* cubic MnFeC in Pm-3m, Fe diffusing interstitially, path: the easiest: ML-r2SCAN on a learned potential's paths diffusion barrier 0.79 eV
* MnSn4 in I4/mmm, (001) surface: ML-r2SCAN+rVV10 E_surf 0.69 J/m^2